Approximate values from a learned model for materials that may not exist (not first-principles results):

LaRhIrGa2 [P4/nmm] / ML-r2SCAN / elastic stiffness constant C33: 183 GPa
Ta2Ru3Sb2 [No. 160] / ML-r2SCAN / elastic stiffness constant C33: 327 GPa
CaNiF5 [P212121] / ML-r²SCAN+U / elastic stiffness constant C33: 98 GPa
RuPtBi2 [No. 164] / ML-r2SCAN / elastic stiffness constant C33: 201 GPa
YP5 [P21/m] / ML-r2SCAN / elastic stiffness constant C33: 143 GPa
Y3GaS6 [No. 36] / ML-r²SCAN+rVV10 / elastic stiffness constant C33: 154 GPa
C9H8KN5O3S2 [P21] / ML-r²SCAN+rVV10 / elastic stiffness constant C33: 23 GPa
La7In18Sn8Rh8 [No. 71] / ML-r2SCAN / elastic stiffness constant C33: 128 GPa